Surrogate-model predictions

When a S_N substitution beside Na substituting for Ga in wurtzite GaN is calculated with ML-HSE06, the binding energy associated with Na_Ga(0) + S_N(+1) → Na_Ga–S_N(+1) is 0.74 eV.